Surrogate-model predictions

monoclinic gallium(III) oxide, Cr_i-Zr_Ga pair by ML-predicted HSE06 -> binding energy (positive if they attract) (Zr_Ga(+1) + Cr_i(0) → Zr_Ga–Cr_i(+1)) 0.15 eV